Cmcm Ta3N5(110) on Fm-3m PrN(100) by ML-r2SCAN+rVV10 with HSE06 band edges (remark: 4f levels left out) → barrier height for holes going from Ta$_3$N$_5$ to PrN -0.6 eV
KZnF$_3$(110) on top of SnO$_2$(100) by ML-r2SCAN+rVV10 with HSE06 band edges → barrier height for holes going from KZnF$_3$ to SnO$_2$ -0.7 eV
MgSb$_2$O$_6$(001) on top of Cu$_3$TaSe$_4$(110) by ML-r2SCAN+rVV10 with HSE06 band edges → barrier height for holes going from MgSb$_2$O$_6$ to Cu$_3$TaSe$_4$ -2.0 eV
Fm-3m KCl(100) on Pnma NdBO3(101) by ML-r2SCAN+rVV10 with HSE06 band edges (remark: 4f levels left out) → barrier height for holes going from KCl to NdBO$_3$ -0.6 eV
BiOI(001) on top of Rb$_2$TeCl$_6$(100), lattice match 2 by ML-r2SCAN+rVV10 with HSE06 band edges → barrier height for holes going from BiOI to Rb$_2$TeCl$_6$ -1.1 eV
Sm$_2$O$_2$S(0001) on top of MgSiN$_2$(100), lattice match 2 by ML-r2SCAN+rVV10 with HSE06 band edges (remark: 4f levels left out) → barrier height for holes going from Sm$_2$O$_2$S to MgSiN$_2$ -0.3 eV
HfO$_2$(010) [Pbca] on top of Cu$_3$NbSe$_4$(100) by ML-r2SCAN+rVV10 with HSE06 band edges → barrier height for holes going from HfO$_2$ to Cu$_3$NbSe$_4$ -2.7 eV
F-43m LiAlGe(110) on I4/mmm Ba2ZrS4(001) by ML-r2SCAN+rVV10 with HSE06 band edges → barrier height for holes going from LiAlGe to Ba$_2$ZrS$_4$ 2.2 eV
Ca$_3$SiO(110) on top of hexagonal MoS$_2$(0001) by ML-r2SCAN+rVV10 with HSE06 band edges → barrier height for holes going from Ca$_3$SiO to MoS$_2$ 1.2 eV
CdF$_2$(111) on top of B$_6$O(0001) by ML-r2SCAN+rVV10 with HSE06 band edges → barrier height for holes going from CdF$_2$ to B$_6$O -3.1 eV
CsAuCl$_3$(001) on top of CaMg$_2$N$_2$(0001) by ML-r2SCAN+rVV10 with HSE06 band edges → barrier height for holes going from CsAuCl$_3$ to CaMg$_2$N$_2$ -0.6 eV
MgO(100) on top of AlGaN$_2$(010) [wurtzite (10-10)], lattice match 2 by ML-r2SCAN+rVV10 with HSE06 band edges → barrier height for holes going from MgO to AlGaN$_2$ -0.9 eV
Ca$_2$Sn(100) on top of SnF$_4$(001) by ML-r2SCAN+rVV10 with HSE06 band edges → barrier height for holes going from Ca$_2$Sn to SnF$_4$ 5.5 eV
KZnF$_3$(100) on top of monoclinic Ga$_2$O$_3$(100) by ML-r2SCAN+rVV10 with HSE06 band edges → barrier height for holes going from KZnF$_3$ to Ga$_2$O$_3$ -0.7 eV
Li$_2$PdO$_2$(001) on top of cubic La$_2$O$_3$(110) by ML-r2SCAN+rVV10 with HSE06 band edges → barrier height for holes going from Li$_2$PdO$_2$ to La$_2$O$_3$ 0.7 eV
AlSb(110) on top of Li$_3$NbO$_4$(110), lattice match 2 by ML-r2SCAN+rVV10 with HSE06 band edges → barrier height for holes going from AlSb to Li$_3$NbO$_4$ 3.9 eV
BaAgSb(10-12) on top of SnS$_2$(0001) by ML-r2SCAN+rVV10 with HSE06 band edges → barrier height for holes going from BaAgSb to SnS$_2$ 2.2 eV
InGaSb$_2$(100) [zincblende (110)] on top of Ge(100) by ML-r2SCAN+rVV10 with HSE06 band edges → barrier height for holes going from InGaSb$_2$ to Ge -0.2 eV
LaCuO$_2$(01-12) on top of Y$_2$Ti$_2$O$_7$(100) by ML-r2SCAN+rVV10 with HSE06 band edges → barrier height for holes going from LaCuO$_2$ to Y$_2$Ti$_2$O$_7$ 1.5 eV
F-43m BP(100) on Imma SiB3(100), fit 2 by ML-r2SCAN+rVV10 with HSE06 band edges → barrier height for holes going from BP to SiB$_3$ 0.4 eV
cubic CuI(110) on top of BaAu$_2$P$_4$(011) by ML-r2SCAN+rVV10 with HSE06 band edges → barrier height for holes going from CuI to BaAu$_2$P$_4$ -0.4 eV
YScO$_3$(001) on top of Ca$_2$Ga$_2$O$_5$(010) by ML-r2SCAN+rVV10 with HSE06 band edges → barrier height for holes going from YScO$_3$ to Ca$_2$Ga$_2$O$_5$ -0.1 eV
AgInSe$_2$(101) on top of MgSb$_2$O$_6$(001) by ML-r2SCAN+rVV10 with HSE06 band edges → barrier height for holes going from AgInSe$_2$ to MgSb$_2$O$_6$ 2.0 eV
Pc Ag2ZnSiS4(010) on Fm-3m PbSe(100) by ML-r2SCAN+rVV10 with HSE06 band edges → barrier height for holes going from Ag$_2$ZnSiS$_4$ to PbSe -1.4 eV
I4/mcm TlInTe2(110) on Aea2 Si2CN4(100) by ML-r2SCAN+rVV10 with HSE06 band edges → barrier height for holes going from TlInTe$_2$ to Si$_2$CN$_4$ 2.0 eV
Fm-3m SnTe(100) on P63/mmc BN(0001) by ML-r2SCAN+rVV10 with HSE06 band edges → barrier height for holes going from SnTe to BN 2.7 eV
hexagonal GaN(11-20) on top of WO$_3$(001) by ML-r2SCAN+rVV10 with HSE06 band edges → barrier height for holes going from GaN to WO$_3$ 1.6 eV
TiPtSn(110) on top of SrS$_2$(001) by ML-r2SCAN+rVV10 with HSE06 band edges → barrier height for holes going from TiPtSn to SrS$_2$ 0.4 eV
P63mc PbI2(0001) [4H polytype] on C2/c LuNbO4(010) by ML-r2SCAN+rVV10 with HSE06 band edges → barrier height for holes going from PbI$_2$ to LuNbO$_4$ 1.9 eV
BaTe(100) on top of V$_2$O$_5$(001) by ML-r2SCAN+rVV10 with HSE06 band edges → barrier height for holes going from BaTe to V$_2$O$_5$ 2.5 eV
PbO(100) on top of Zr$_2$N$_2$S(0001) by ML-r2SCAN+rVV10 with HSE06 band edges → barrier height for holes going from PbO to Zr$_2$N$_2$S -0.3 eV
InSb(110) on top of Cu$_3$NbS$_4$(100) by ML-r2SCAN+rVV10 with HSE06 band edges → barrier height for holes going from InSb to Cu$_3$NbS$_4$ 1.2 eV